Machine-learning estimates (not calculations).

We ran ML-r2SCAN+rVV10 on tetragonal BaSrTi2O6(100) [perovskite (110)] grown on cubic AlP(110) (remark: this method failed a lab check) and found that its work of separation is 1.69 J/m².

We ran ML-r2SCAN+rVV10 on rhombohedral PdCoO2(01-12) grown on rhombohedral Bi(0001) (remark: this method failed a lab check) and found that its work of separation is 0.88 J/m².

When trigonal CaMg2As2(0001) grown on rhombohedral Tl2O(0001) is calculated with ML-r2SCAN+rVV10 (remark: this method failed a lab check), the work of separation is 0.42 J/m².

When defect chalcopyrite ZnIn2Se4(100) grown on tetragonal MgF2(110) is calculated with ML-r2SCAN+rVV10 (remark: this method failed a lab check), the work of separation is 0.28 J/m².

When P213 ZrOS(110) on Pnma BaSi2O5(100) is calculated with ML-r2SCAN+rVV10 (remark: this method failed a lab check), the work of separation is 0.55 J/m².

We ran ML-r2SCAN+rVV10 on hexagonal Co(10-11) grown on hcp Lu(0001) (remark: this method failed a lab check) and found that its work of separation is 4.01 J/m².

We ran ML-r2SCAN+rVV10 on antiperovskite Ti3AlC(100) grown on tetragonal CdZnTe2(100) [zincblende (110)] (remark: this method failed a lab check) and found that its work of separation is 1.40 J/m².

When R-3m PtTe(0001) on I41/amd Mo2N(001) is calculated with ML-r2SCAN+rVV10 (remark: this method failed a lab check), the work of separation is 1.67 J/m².

When P63/mmc SrIn2P2(0001) on P-1 Mg2V2O7(001) is calculated with ML-r2SCAN+rVV10 (remark: this method failed a lab check), the work of separation is 0.83 J/m².

When cubic BaMoO3(111) grown on trigonal SiO2(10-11), fit 2 is calculated with ML-r2SCAN+rVV10 (remark: this method failed a lab check), the work of separation is 3.22 J/m².

When cubic FeNi3(111) grown on rock-salt LiF(100) is calculated with ML-r2SCAN+rVV10 (remark: this method failed a lab check), the work of separation is 0.47 J/m².

We ran ML-r2SCAN+rVV10 on α-Al(111) grown on kesterite Cu2ZnGeTe4(100), fit 2 (remark: this method failed a lab check) and found that its work of separation is 0.95 J/m².

We ran ML-r2SCAN+rVV10 on hexagonal Ru(10-10) grown on cubic KMgF3(100) (remark: this method failed a lab check) and found that its work of separation is 0.80 J/m².

We ran ML-r2SCAN+rVV10 on hexagonal CdSe(10-10) grown on rhombohedral KErS2(10-14) (remark: this method failed a lab check) and found that its work of separation is 0.50 J/m².

When SnP2(110) (Pa-3) grown on cubic In2O3(110) is calculated with ML-r2SCAN+rVV10 (remark: this method failed a lab check), the work of separation is 1.40 J/m².

We ran ML-r2SCAN+rVV10 on I4/mmm WSi2(101) on Pbcn CaNb2O6(010) (remark: this method failed a lab check) and found that its work of separation is 1.13 J/m².